Approximate values from a learned model

When DyCdGa (11-20) [No. 189] is calculated with ML-r2SCAN, the work function is 3.79 eV. We ran ML-r2SCAN on Ta2Cu7B7MoPt21 [R-3m] and found that its plasma frequency is 3.24 eV. We ran ML-r2SCAN and r2SCAN+rVV10 on FrAuBr4 [No. 15] and found that its static permittivity is 5.91. When Li2Nb3O3 [No. 166] is calculated with ML-r2SCAN, the predicted band gap is 0.00 eV. When monolayer antimonene on Ni(100) is calculated with ML-r2SCAN+rVV10, the unrelaxed work of separation is 1.97 J/m². We ran ML-HSE06 on a learned potential's paths on strontium vacancy (V_Sr) diffusion in SrSi2O2N2 [No. 60] (ion charge: 2, path: the easiest) and found that its migration barrier is 1.16 eV. When Li2PtBr6 [P-31c] is calculated with ML-r2SCAN+rVV10, the mean electron mass is 2.42 m_e. We ran ML-DD-RSH-CAM on interstitial silicon (Si_i) in CaSi7N10 [No. 7] (remark: further charges may be stable) and found that its transition level above valence band (+1/0) is 4.25 eV.